Machine-learning estimates, not calculations

With estimated r2SCAN+rVV10, we obtain for Pm-3m K3OI(100) on I41/amd TiO2(112) an ideal work of separation of 0.82 J/m².
Calculations on MoSe2(0001)/Na3As(0001) with estimated r2SCAN+rVV10 yield an ideal work of separation of 0.4 J/m².